ML-r2SCAN+rVV10 predicts that a neutral Ca vacancy in Ca₂MgCd₂GaSe₆ [No. 203] (under calcium-rich conditions) has an E_form of 3.84 eV.
ML-r2SCAN meta-GGA gives a neutral Pt vacancy in NiPtZn₂ [No. 11] (under platinum-rich conditions) an E_form of 1.69 eV.
ML-HSE06 hybrid DFT gives a neutral O vacancy in Pm₂Mn₂AgBO₇ [No. 2] (under oxygen-rich conditions) an E_form of 3.79 eV.
ML-r2SCAN meta-GGA gives a neutral O vacancy in Sr₂Cr₃As₂O₂ [No. 139] (under oxygen-rich conditions) an E_form of 5.12 eV.
ML-r2SCAN+U predicts that a neutral F vacancy in Ti₂OF₅ [No. 154] (under fluorine-rich conditions) has an E_form of 5.80 eV.
ML-r2SCAN meta-GGA gives a neutral Pt vacancy in Ni₅Pt₃ [No. 166] (under platinum-rich conditions) an E_form of 1.67 eV.
ML-r2SCAN+rVV10 predicts that a neutral O vacancy in Bi2O2(C4O4) [C2/m] (O-rich) has an E_form of 3.69 eV.
ML-r2SCAN+rVV10 gives a neutral S vacancy in NiInNbS₃ [No. 63] (under sulfur-rich conditions) an E_form of 2.72 eV.
ML-r2SCAN+rVV10 gives a neutral Li vacancy in Cs6Li3Ta2SbTe8Se4 [Fddd] (Li-rich) an E_form of 2.83 eV.
ML-r2SCAN meta-GGA predicts that a neutral Al vacancy in Zr₂Tc₂AlMn₃ [No. 10] (under aluminum-rich conditions) has an E_form of 2.98 eV.
ML-r2SCAN meta-GGA predicts that a neutral Rh vacancy in Sr₃Al₉V₃NiRh₃ [No. 123] (under rhodium-rich conditions) has an E_form of 3.04 eV.
ML-DFT (PBEsol) predicts that a neutral Sb vacancy in LaAu₆Sb₄ [No. 187] (under antimony-rich conditions) has an E_form of 0.30 eV.